Calculated results with some random noise added

| crystal | symmetry | system | theory | result |
|---|---|---|---|---|
| InGaZnO4 | P2/m | complex of Al replacing a Ga atom and Sn in place of one Ga atom, an ordered alloy | approximate HSE06 | binding energy (positive if they attract) (Al_Ga(0) + Sn_Ga(+1) → Al_Ga–Sn_Ga(+1)) -0.16 eV |
| β-Ga2O3 | - | Fe_Ga-S_O pair | approximate HSE06 | energy gain upon Fe_Ga(0) + S_O(+2) → Fe_Ga–S_O(+2) 0.53 eV |